Estimates from a network trained on simulations for materials that may not exist (not calculations)

## tetragonal Hf11Mn6Zn18Ga3Rh12 [P4/mmm]
ML-r²SCAN results
ε″ (interband, 0.75 eV): 43.0

## orthorhombic Hg2ZnO2S [Cmc2_1]
ML-r²SCAN+rVV10 results
inverse volume compressibility: 84 GPa

## tetragonal VAl6Cu [P4/mmm]
ML-r²SCAN results
volume scaling exponent of the magnetic moment: 3.71

## tetragonal La10Y2Ga4CuPt [P-4m2]
ML-r²SCAN results
spin-wave bandwidth: 124 meV

## tetragonal LaMnRuGe2 [I-4m2]
ML-r²SCAN results
energy of the lowest non-ferromagnetic order relative to the ferromagnetic state: 10 meV per magnetic atom

## orthorhombic YMg2Ag [Cmcm]
ML-r²SCAN results
ε″ (interband, 1.25 eV): 28.8

## monoclinic InSnSiN3 [P2_1]
ML-r²SCAN+rVV10 results
upper limit of the phonon spectrum: 1002 1/cm

## CuZrAgZn [F-43m]
ML-r²SCAN results
compressional wave velocity: 4.55 km s⁻¹